Estimates from a network trained on simulations for possibly hypothetical materials.

- CaFSbSr (space group P4/nmm, no. 129): ML-DFT-r2SCAN predicted hydrostatic deformation potential of the lowest direct gap (dE/d ln V) 1.1 eV
- In₃S₃Sb (space group Pmn2₁, no. 31): ML-r2SCAN+rVV10 predicted hydrostatic deformation potential of the lowest direct gap (dE/d ln V) 0.0 eV
- BaCaFP (space group P4/nmm, no. 129): ML-DFT-r2SCAN predicted hydrostatic deformation potential of the lowest direct gap (dE/d ln V) 0.7 eV
- C₁₀H₁₈InO₉ (space group C2/c, no. 15): ML-r2SCAN+rVV10 predicted hydrostatic deformation potential of the lowest direct gap (dE/d ln V) 0.3 eV
- Zn2Ga7Si7S10 (space group Cmc21): ML-r2SCAN+rVV10 predicted hydrostatic deformation potential of the lowest direct gap (dE/d ln V) 0.7 eV
- monoclinic MoO₆Y₂: ML-DFT-r2SCAN predicted hydrostatic deformation potential of the lowest direct gap (dE/d ln V) 2.5 eV
- Cl₅DyK₂ (space group Pnma, no. 62): ML-r2SCAN+rVV10 (remark: 4f levels left out) predicted hydrostatic deformation potential of the lowest direct gap (dE/d ln V) 0.9 eV
- H₂Na₂Ni₃O₁₀V₂ (space group C2/m, no. 12): ML-r2SCAN+U predicted hydrostatic deformation potential of the lowest direct gap (dE/d ln V) 2.5 eV
- CsCuH₁₃In₁₃N₂O₃S (space group P1̄, no. 2): ML-r2SCAN+rVV10 predicted hydrostatic deformation potential of the lowest direct gap (dE/d ln V) 0.3 eV
- C₅H₄GaNS₃V (space group P2₁/c, no. 14): ML-r2SCAN+rVV10 predicted hydrostatic deformation potential of the lowest direct gap (dE/d ln V) 0.3 eV
- Ba₂GaO₆Ru (space group Fm3̄m, no. 225): ML-DFT-r2SCAN predicted hydrostatic deformation potential of the lowest direct gap (dE/d ln V) 0.7 eV
- S₄₂Sr₁₇Ta₁₀ (space group P1, no. 1): ML-r2SCAN+rVV10 predicted hydrostatic deformation potential of the lowest direct gap (dE/d ln V) 1.3 eV
- AgAsK₂ (space group Cmcm, no. 63): ML-r2SCAN+rVV10 predicted hydrostatic deformation potential of the lowest direct gap (dE/d ln V) -0.4 eV
- As₂MnO₈Ti (space group C2/c, no. 15): ML-r2SCAN+U predicted hydrostatic deformation potential of the lowest direct gap (dE/d ln V) 4.7 eV
- AgCaCl₅Cu₂ (space group C2/c, no. 15): ML-r2SCAN+rVV10 predicted hydrostatic deformation potential of the lowest direct gap (dE/d ln V) -1.4 eV
- La₃O₃P (space group C2/m, no. 12): ML-DFT-r2SCAN predicted hydrostatic deformation potential of the lowest direct gap (dE/d ln V) -0.2 eV
- AgAlO2 (space group R-3m): ML-DFT-r2SCAN predicted hydrostatic deformation potential of the lowest direct gap (dE/d ln V) -3.1 eV
- AsLiO₅Si (space group P2₁/c, no. 14): ML-DFT-r2SCAN predicted hydrostatic deformation potential of the lowest direct gap (dE/d ln V) -4.7 eV
- Ge₂InLiSr₂ (space group Pnma, no. 62): ML-DFT-r2SCAN predicted hydrostatic deformation potential of the lowest direct gap (dE/d ln V) 0.5 eV
- AuCaF₅ (space group P4̄2m, no. 111): ML-r2SCAN+U predicted hydrostatic deformation potential of the lowest direct gap (dE/d ln V) 0.0 eV
- CaCdInPSe₅ (space group C2/m, no. 12): ML-r2SCAN+rVV10 predicted hydrostatic deformation potential of the lowest direct gap (dE/d ln V) 2.2 eV
- La3Th2P3C2S20 (space group I41/acd): ML-r2SCAN+rVV10 predicted hydrostatic deformation potential of the lowest direct gap (dE/d ln V) -0.2 eV
- AlB₃Ba₂O₉Zn (space group P3̄m1, no. 164): ML-DFT-r2SCAN predicted hydrostatic deformation potential of the lowest direct gap (dE/d ln V) -6.6 eV
- B₂Cl₃CuH₈N (space group C2/c, no. 15): ML-r2SCAN+rVV10 predicted hydrostatic deformation potential of the lowest direct gap (dE/d ln V) 0.2 eV